Machine-learning estimates, not calculations

{"compound": "Fm-3m Cu(111) on Fd-3m TiW(100) [bcc (100)]", "method": "surrogate r2SCAN+rVV10", "work of separation W_sep [J m-2]": 3.37}
{"compound": "orthorhombic ScSi(010)/tetragonal Ir3Si(110)", "method": "surrogate r2SCAN+rVV10", "work of separation W_sep [J m-2]": 5}
{"compound": "cubic YZn(110)/cubic ScPt(110)", "method": "surrogate r2SCAN+rVV10", "work of separation W_sep [J m-2]": 2.31}
{"compound": "rhombohedral Bi(0001)/hexagonal HfB2(0001)", "method": "surrogate r2SCAN+rVV10", "work of separation W_sep [J m-2]": 2.09}
{"compound": "P63/mmc C(0001) on Fm-3m DyH2(111)", "method": "surrogate r2SCAN+rVV10", "work of separation W_sep [J m-2]": 0.75}
{"compound": "orthorhombic Pd7Se4(110)/hexagonal Cd(10-10)", "method": "surrogate r2SCAN+rVV10", "work of separation W_sep [J m-2]": 2.08}
{"compound": "fcc Pt(111)/L12 ThRh3(111)", "method": "surrogate r2SCAN+rVV10", "work of separation W_sep [J m-2]": 4}
{"compound": "orthorhombic Ag3Sn(100)/cubic ZrRh3(100)", "method": "surrogate r2SCAN+rVV10", "work of separation W_sep [J m-2]": 3.25}